Machine-learning estimates (not simulated directly)

We ran ML-r2SCAN meta-GGA on tetragonal GeNb2N4 (P4_12_12, No. 92) and found that its interband part of Im ε(ω) at a photon energy of 1.25 eV is 9.6.

When orthorhombic La2RhB10 (Pbam, No. 55) is calculated with ML-r2SCAN meta-GGA, the interband part of Im ε(ω) at a photon energy of 1.25 eV is 11.6.

When tetragonal Y2Sn (P4/nmm, No. 129) is calculated with ML-r2SCAN meta-GGA, the interband part of Im ε(ω) at a photon energy of 1.25 eV is 18.7.

We ran ML-r2SCAN meta-GGA on tetragonal BaPd2Ge2 (I4/mmm, No. 139) and found that its interband part of Im ε(ω) at a photon energy of 1.25 eV is 15.7.

We ran ML-r2SCAN meta-GGA on tetragonal Cd2CuRhO6 (I4/m, No. 87) and found that its interband part of Im ε(ω) at a photon energy of 1.25 eV is 11.1.

We ran ML-r2SCAN meta-GGA on cubic TaMg3 (Pm-3m, No. 221) and found that its interband part of Im ε(ω) at a photon energy of 1.25 eV is 23.5.

We ran ML-r2SCAN meta-GGA on rhombohedral Ti2NbMo2 (R-3m, No. 166) and found that its interband part of Im ε(ω) at a photon energy of 1.25 eV is 38.3.

We ran ML-r2SCAN meta-GGA on MgZn3 (Pm-3m) and found that its interband part of Im ε(ω) at a photon energy of 1.25 eV is 35.6.

When Pd2NiAl (Fm-3m) is calculated with ML-r2SCAN meta-GGA, the interband part of Im ε(ω) at a photon energy of 1.25 eV is 28.6.

We ran ML-r2SCAN meta-GGA on hexagonal BaPtAs (P6_3/mmc, No. 194) and found that its interband part of Im ε(ω) at a photon energy of 1.25 eV is 11.7.

We ran ML-r2SCAN meta-GGA on tetragonal TaRhAl (P4/nmm, No. 129) and found that its interband part of Im ε(ω) at a photon energy of 1.25 eV is 27.3.

When rhombohedral NbCrMo2W4Se16 (R-3m, No. 166) is calculated with ML-r2SCAN+rVV10, the interband part of Im ε(ω) at a photon energy of 1.25 eV is 5.07.

We ran ML-r2SCAN meta-GGA on BaCaAlSbPd2 (P4/m) and found that its interband part of Im ε(ω) at a photon energy of 1.25 eV is 14.7.

We ran ML-r2SCAN meta-GGA on monoclinic ZrAuZn3 (P2_1/m, No. 11) and found that its interband part of Im ε(ω) at a photon energy of 1.25 eV is 31.2.

We ran ML-r2SCAN meta-GGA on tetragonal Sr2Mg4InGa3 (P-4m2, No. 115) and found that its interband part of Im ε(ω) at a photon energy of 1.25 eV is 14.8.

We ran ML-r2SCAN meta-GGA on hexagonal SmZnGa (P-62m, No. 189) and found that its interband part of Im ε(ω) at a photon energy of 1.25 eV is 34.0.

We ran ML-r2SCAN meta-GGA on orthorhombic Y4C2O (Imma, No. 74) and found that its interband part of Im ε(ω) at a photon energy of 1.25 eV is 7.4.

We ran ML-r2SCAN+rVV10 on tetragonal Ta8SnBi (P4mm, No. 99) and found that its interband part of Im ε(ω) at a photon energy of 1.25 eV is 30.8.

When hexagonal Pd3Ga (P-6m2, No. 187) is calculated with ML-r2SCAN meta-GGA, the interband part of Im ε(ω) at a photon energy of 1.25 eV is 27.8.

When rhombohedral MgBi4 (R-3m, No. 166) is calculated with ML-r2SCAN+rVV10, the interband part of Im ε(ω) at a photon energy of 1.25 eV is 40.3.

We ran ML-r2SCAN meta-GGA on AuCdSb (P-6m2) and found that its interband part of Im ε(ω) at a photon energy of 1.25 eV is 25.2.

When Zr2Hg3Cr (Pm) is calculated with ML-r2SCAN meta-GGA, the interband part of Im ε(ω) at a photon energy of 1.25 eV is 29.6.

When orthorhombic SrRhZn2Mg (Imm2, No. 44) is calculated with ML-r2SCAN meta-GGA, the interband part of Im ε(ω) at a photon energy of 1.25 eV is 25.2.

We ran ML-r2SCAN meta-GGA on tetragonal La2Si4MnBi3 (P-4m2, No. 115) and found that its interband part of Im ε(ω) at a photon energy of 1.25 eV is 30.1.

When Y7Ti14In7Si9Ir16 (P63/mmc) is calculated with ML-r2SCAN meta-GGA, the interband part of Im ε(ω) at a photon energy of 1.25 eV is 26.0.

We ran ML-r2SCAN meta-GGA on orthorhombic Ba5Zn6 (Cmmm, No. 65) and found that its interband part of Im ε(ω) at a photon energy of 1.25 eV is 24.0.

We ran ML-r2SCAN meta-GGA on hexagonal TaCr2 (P6_3/mmc, No. 194) and found that its interband part of Im ε(ω) at a photon energy of 1.25 eV is 36.0.

We ran ML-r2SCAN meta-GGA on Y2FePd3Rh3 (R3m) and found that its interband part of Im ε(ω) at a photon energy of 1.25 eV is 37.5.

When Sc3Ti3Mn2Co2Rh2 (P4/mmm) is calculated with ML-r2SCAN meta-GGA, the interband part of Im ε(ω) at a photon energy of 1.25 eV is 26.2.

We ran ML-r2SCAN meta-GGA on orthorhombic Ac3Al2Si2 (Immm, No. 71) and found that its interband part of Im ε(ω) at a photon energy of 1.25 eV is 18.4.

When cubic La31Zr3Ti3Cu3Ir4 (F-43m, No. 216) is calculated with ML-r2SCAN meta-GGA, the interband part of Im ε(ω) at a photon energy of 1.25 eV is 44.2.

When cubic LuNi7O12 (Im-3, No. 204) is calculated with ML-r2SCAN+U, the interband part of Im ε(ω) at a photon energy of 1.25 eV is 10.0.